About these data: all values are estimated by a machine-learned model of the named method and are neither calculated nor measured. Some random noise has been added.

If surrogate HSE06 is used for interstitial Co with one Be atom in place of a host Ge atom as its nearest neighbour in SiGe (F-43m), the resulting pair binding strength (energy by which the neutral pair lies below its separate neutral constituents) is 1.7 eV.
With exchange and correlation described by surrogate HSE06, the defect-pair binding energy for one vanadium atom in an interstitial position in the first coordination shell of an interstitial Na atom in SiGe, ordered as zinc blende (the real alloy is random) (remark: all defects neutral) is 0.9 eV.
Result for a complex of the N-on-Si substitution and Se on the Si sublattice at nearest-neighbour separation in SiGe, ordered as zinc blende (the real alloy is random), surrogate HSE06 level, pair stabilization energy (energy saved by combining two neutral defects into a neutral complex): about 1.1 eV.
For reference, the surrogate HSE06 binding energy (separated minus paired, all defects neutral) for a pair of adjacent defects in SiGe comprising Sc substituting for Si and Al occupying one Si site is 0.4 eV.
With surrogate HSE06, the complex binding energy (sum of the two neutral formation energies minus that of the neutral pair) for the 1NN complex of one Mo atom in an interstitial position with substitutional Hf on the Si site in silicon is 1.8 eV.
As for the Ag_Ge substitutional defect as a nearest neighbour of the O interstitial in SiGe, ordered as zinc blende (the real alloy is random) (remark: all defects neutral), the binding energy with surrogate HSE06 comes out at 0.8 eV.
